Rough figures, taken from calculations and perturbed at random.

The band offset shift (In0.5Ga0.5As − InP) that approximate r2SCAN assigns to a substitutional Al impurity (Ga or In site) at the In0.5Ga0.5As/InP(001) interface (1.43×10¹⁴ atoms/cm²) is about 0.0 eV.
With exchange and correlation described by approximate HSE06, the change in the band-edge discontinuities (Ge side minus Si side) for Sn replacing Ge or Si at the interface between Ge and the Si(110) substrate (1.59×10¹⁴ atoms/cm²) is about 0.01 eV.
The short answer is that the approximate r2SCAN band offset shift (In0.25Ga0.75As − GaAs) for In0.25Ga0.75As on (001) GaAs with Bi substitution for As at the interface (1.56×10¹⁴ atoms/cm²) is about -0.01 eV.
System: a substitutional Fe impurity (Al or Ga site) at the Al0.25Ga0.75As/GaAs(001) interface (1.56×10¹⁴ atoms/cm²); functional: approximate HSE06; band offset shift (Al0.25Ga0.75As − GaAs): about 0.04 eV.
The approximate HSE06 value of the band offset shift (In0.5Al0.5As − In0.5Ga0.5As) for substitutional Fe on the Al, Ga or In site at the In0.5Al0.5As/In0.5Ga0.5As(001) heterointerface (1.44×10¹⁴ atoms/cm²) is -0.02 eV.
Estimated shift in band alignment of germanium with respect to Si0.25Ge0.75 for Sn_Ge or Sn_Si at the Ge/Si0.25Ge0.75(001) heterointerface (1.59×10¹⁴ atoms/cm²) (remark: the alloy is an ordered stand-in) (approximate HSE06): 0.01 eV.
Next is N in place of As at the interface of Al0.25Ga0.75As on GaAs(001) (0.78×10¹⁴ per cm²), where approximate r2SCAN puts the band offset shift (Al0.25Ga0.75As − GaAs) at about 0.01 eV.
Within approximate HSE06, the band offset shift (Si0.5Ge0.5 − Ge) for Sn in place of Ge or Si at the interface of Si0.5Ge0.5 on Ge(001) (1.55×10¹⁴ per cm²) (remark: the alloy is an ordered stand-in) comes to about 0.01 eV.
